Estimated by a model fitted to DFT

crystal  space group  system  functional  result
fluorite CaF2  -  Ti_{Ca}-P_{Ca} associate  ML-DFT-HSE06  association energy (neutral defects, positive means attraction) 1.72 eV
InGaZnO4  P2/m  Zn_{i}-Nb_{Zn} associate, ordered alloy structure  ML-estimated DFT-HSE06  association energy (Nb_{Zn}^• + Zn_{i}^•• -> (Nb_{Zn}–Zn_{i})^•••, positive means attraction) -0.31 eV
4H-SiC  P63mc  Al on Si's site next to interstitial Ni  ML-estimated DFT-HSE06  association energy (neutral defects, positive means attraction) 1.8 eV
wurtzite ZnO  -  Te_{O}-Hf_{Zn} associate  surrogate DFT-HSE06  association energy (Fermi level at the conduction band minimum, positive means attraction) 0 eV
monoclinic HfO2  P2_1/c  Li_{i}-V_{O} associate  estimated DFT-HSE06  association energy (V_{O}^× + Li_{i}^• -> (V_{O}–Li_{i})^•, positive means attraction) 0.69 eV
HfSiO4  I41/amd  Cu on Si's site next to Ti on Hf's site  surrogate DFT-HSE06  association energy (Cu_{Si}′′ + Ti_{Hf}^× -> (Cu_{Si}–Ti_{Hf})′′, positive means attraction) 0.55 eV
sapphire (Al2O3)  -  Fe_{i}-Zn_{Al} associate  ML-estimated DFT-HSE06  association energy (neutral defects, positive means attraction) 4.76 eV
m-ZrO2  -  Cu_{i}-Nb_{Zr} associate  ML-DFT-HSE06  association energy (Nb_{Zr}′ + Cu_{i}^• -> (Nb_{Zr}–Cu_{i})^×, positive means attraction) 0.65 eV